Surrogate-model predictions for possibly hypothetical materials:

Calculations on Mn2P [I41/amd] with ML-HSE06 yield a predicted bandgap energy of 0.00 eV.